Approximate values from a learned model for real and hypothetical materials (not simulated directly)

ML-r2SCAN+rVV10 predicts that MgGaAlTeSe₃ [P1, triclinic] (at 300 kelvin) has a monoisotopic lattice thermal conductivity of 7 W/(m K).
ML-r2SCAN meta-GGA gives Sr4Mg3Cu [P-3] a shear modulus of 10 GPa.